formula; symmetry; theory; shear modulus G [GPa]
SrPdSb; Pnma; ML-r²SCAN; 31.2
CaHfB₂; R-3m, no. 166; ML-r²SCAN; 58
Lu₄HfO₈; Cmc2₁, no. 36; ML-r²SCAN; 55
Cu₃Au₂Zn₃; Pmmm, no. 47; ML-r²SCAN; 35.1
Pd₃PtBi₄; P4/mmm, no. 123; ML-r²SCAN; 20.9
Sr₆Sb₃S; Cmc2₁, no. 36; ML-r2SCAN+rVV10; 11.8
K₃TlAsP₃; P-1, no. 2; ML-r2SCAN+rVV10; 9.9
Ni3Pd7; Pnma; ML-PBEsol; 65
CuTeF5; C2/c; ML-r2SCAN+U; 11.1
WMg₆C₃N; P6₃mc, no. 186; ML-r²SCAN; 66
Cs₈TeSe₃; Pm-3m, no. 221; ML-r2SCAN+rVV10; 5.7
Zr3CrAl3Ge2; P-62m; ML-r²SCAN; 78
HfNb2AlC2; P63/mmc; ML-r²SCAN; 142
Ti₄Rh₅In; Pmmm, no. 47; ML-r²SCAN; 58
Mg₃In₂S₆; P-3m1, no. 164; ML-r²SCAN; 17.4
RhPd₂Sn; Cmcm, no. 63; ML-r²SCAN; 49
Ba2SrAs2; P-3m1; ML-r2SCAN+rVV10; 13.3
V₂Cd(SbO₄)₂·2H₂O; P2₁/c, no. 14; ML-r²SCAN; 31.2
IrPdAl₂; P4/mmm, no. 123; ML-r2SCAN+rVV10; 84
Eu2ZnSbN; P4/mmm; ML-r²SCAN; 47.4
LiCaPt₄S₈; P-4m2, no. 115; ML-r²SCAN; 21.5
Ni₅PbSe₈; P-31m, no. 162; ML-r²SCAN; 27.4
Li₅Ag₁₀O₁₂; Imma, no. 74; ML-r2SCAN+U; 22.7
K₃OCl; P6₃/mmc, no. 194; ML-r2SCAN+rVV10; 10.3
Al3TaSn2; Cmmm; ML-r²SCAN; 47.7
Be2SnSiAs4; I-4; ML-r²SCAN; 53
K2TeWO7; P-1; ML-r2SCAN+rVV10; 36.6
Te₄As₃N; P-3m1, no. 164; ML-r²SCAN; 16.4
Ti₈B₁₆H; P3m1, no. 156; ML-r²SCAN; 248
BV₂; Fd-3m, no. 227; ML-r2SCAN+rVV10; 142
Mg₄GeTe₂; R-3m, no. 166; ML-PBEsol; 19.7
TcSi2; I4/mmm; ML-r²SCAN; 125